Estimates for ideal, clean interfaces

When GeAsSe(001) (Pnna) on CdAs2O6(10-10) (P-31m) is calculated with ML-predicted r2SCAN+rVV10, the work of separation (WoS) is 0.45 J m⁻².
We ran ML-predicted r2SCAN+rVV10 on the interface between Ru(0001) and graphite-structured C(0001) (remark: this method failed its lab check) and found that its interfacial cleavage energy is 0.78 J m⁻².
We ran ML-predicted r2SCAN+rVV10 on the interface between Zn(0001) and TiB(101) (remark: this method has passed no lab check, and failed one on pairs that react) and found that its interfacial cleavage energy is 2.41 J m⁻².
We ran ML-predicted r2SCAN+rVV10 on Zr5Al3C(10-11) (P6_3/mcm) on RbO(011) (Immm) (remark: this method failed a lab check: work of separation) and found that its work of separation (WoS) is 1.05 J m⁻².